Learned estimates of DFT results for known or invented materials:

Calculations on the (1 1 0) orthorhombic Fe2OF3 surface (Imma) (from the bulk band edges) with ML-HSE yield a valence band maximum below the vacuum level of 6.2 eV.

Calculations on the (0 0 1) orthorhombic InAlNiO4 surface (Imma) (from the bulk band edges) with ML-HSE yield a valence band maximum below the vacuum level of 7.3 eV.

With ML-r2SCAN+rVV10, we obtain for the (01-12) rhombohedral HgFr4Sb2 surface (R-3m) (from the bulk band edges) a valence band maximum below the vacuum level of 2.4 eV.

With ML-HSE, we obtain for the (0 1 0) monoclinic SrAs2O6 surface (P2_1/c) (from the bulk band edges) a valence band maximum below the vacuum level of 9.7 eV.

With ML-r2SCAN+U, we obtain for the (1 -1 0) triclinic Ni7Ba2Cs4F22 surface (P-1) (from the bulk band edges) a valence band maximum below the vacuum level of 6.5 eV.

Calculations on the (1 1 0) cubic Hg3Cd2Zn3Te8 surface (F-43m) (from the bulk band edges) with ML-r2SCAN+rVV10 yield a valence band maximum below the vacuum level of 5.2 eV.

Calculations on the (2 1 0) surface plane of tetragonal MgIn2Te4 (magnesium indium telluride) (I-4) (from the bulk band edges) with ML-r²SCAN yield a valence band maximum below the vacuum level of 5.9 eV.

With ML-HSE, we obtain for the (211) surface of Rb2Na3CoF8 (Pcca) (from the bulk band edges) a valence band maximum below the vacuum level of 7.6 eV.

Calculations on the (2 2 -1) triclinic ScLaSiO5 surface (P-1) (from the bulk band edges) with ML-r²SCAN yield a valence band maximum below the vacuum level of 7.0 eV.

Calculations on the (1 1 1) cubic RhLu3O6 surface (Ia-3) (from the bulk band edges) with ML-r²SCAN yield a valence band maximum below the vacuum level of 5.0 eV.

With ML-HSE, we obtain for the (2 1 0) orthorhombic InAl3Mg3CaSb4Te4 surface (Pmn2_1) (from the bulk band edges) a valence band maximum below the vacuum level of 5.2 eV.

Calculations on the (1 0 0) monoclinic BiLaO4 surface (P2_1) (from the bulk band edges) with ML-HSE yield a valence band maximum below the vacuum level of 6.7 eV.

With ML-r²SCAN, we obtain for the (1 1 0) triclinic SrMgF4 surface (P-1) (from the bulk band edges) a valence band maximum below the vacuum level of 8.1 eV.

Calculations on the (111) surface of Ba2CrNbO6 (Fm-3m) (from the bulk band edges) with ML-HSE yield a valence band maximum below the vacuum level of 4.6 eV.

Calculations on the (0 0 1) monoclinic Pu2TlCsCl8 surface (P2/m) (from the bulk band edges) with ML-HSE yield a valence band maximum below the vacuum level of 5.9 eV.

Calculations on the (010) surface of InSc3O6 (P-1) (from the bulk band edges) with ML-HSE yield a valence band maximum below the vacuum level of 7.0 eV.

Calculations on the (0 1 -1) triclinic SnThLi2TeSe3 surface (P-1) (from the bulk band edges) with ML-HSE yield a valence band maximum below the vacuum level of 5.0 eV.

Calculations on the (0 1 0) triclinic BaNaP2S6 surface (P-1) (from the bulk band edges) with ML-HSE yield a valence band maximum below the vacuum level of 6.4 eV.

Calculations on the (0001) trigonal PoTeSe surface (P-3m1) (from the bulk band edges) with ML-HSE yield a valence band maximum below the vacuum level of 5.5 eV.

Calculations on the (0 1 2) orthorhombic TiSr2RaO5 surface (Immm) (from the bulk band edges) with ML-r²SCAN yield a valence band maximum below the vacuum level of 4.2 eV.

Calculations on the (1 0 -1) triclinic Pb2HF10P surface (P-1) (from the bulk band edges) with ML-r2SCAN+rVV10 yield a valence band maximum below the vacuum level of 8.2 eV.

With ML-HSE, we obtain for the (120) surface of BiCuO(AsO4) (P-1) (from the bulk band edges) a valence band maximum below the vacuum level of 7.7 eV.

Calculations on the (1 2 0) triclinic Rb2In2B2P4O18Ag2 surface (P-1) (from the bulk band edges) with ML-r²SCAN yield a valence band maximum below the vacuum level of 6.4 eV.

Calculations on the (0 1 0) triclinic AlNaKCsH2F4 surface (P-1) (from the bulk band edges) with ML-HSE yield a valence band maximum below the vacuum level of 5.5 eV.

Calculations on the (0 1 0) monoclinic Pb2OF2 surface (C2/m) (from the bulk band edges) with ML-HSE yield a valence band maximum below the vacuum level of 6.1 eV.

With ML-HSE, we obtain for the (01-12) rhombohedral Na4Sb4PN7 surface (R-3m) (from the bulk band edges) a valence band maximum below the vacuum level of 4.2 eV.

With ML-HSE, we obtain for the (0001) trigonal IrRb2Cl4F2 surface (P312) (from the bulk band edges) a valence band maximum below the vacuum level of 6.9 eV.

Calculations on the (10-11) surface plane of rhombohedral ZnGeF6 (zinc hexafluorogermanate) (R-3) (from the bulk band edges) with ML-HSE yield a valence band maximum below the vacuum level of 11.9 eV.

With ML-HSE, we obtain for the (3 1 -1) monoclinic BaGeAs2O8 surface (C2/m) (from the bulk band edges) a valence band maximum below the vacuum level of 9.0 eV.

Calculations on the (0 0 1) tetragonal InSr2O3I surface (P4/nmm) (from the bulk band edges) with ML-r²SCAN yield a valence band maximum below the vacuum level of 6.4 eV.

Calculations on the (0 1 0) orthorhombic BiSc3Se6 surface (Cmc2_1) (from the bulk band edges) with ML-r2SCAN+rVV10 yield a valence band maximum below the vacuum level of 5.9 eV.

Calculations on the (0 0 1) triclinic AcBN2 surface (P-1) (from the bulk band edges) with ML-HSE yield a valence band maximum below the vacuum level of 3.6 eV.